Surrogate-model predictions

formula & space group & system & method & remark & transition level above valence band (+6/+4) [eV] \\
\hline
o-hafnium(IV) oxide & Pca2₁ & complex of hafnium-site tungsten and oxygen-site silicon & ML-HSE06 & shallow levels aren't counted & 2.32 \\